{"compound": "Al(001)/Li2SiO3(100) (lithium metasilicate type) stack", "method": "ML-r2SCAN+rVV10 with HSE06 band edges", "electron Schottky barrier [eV]": 2.7}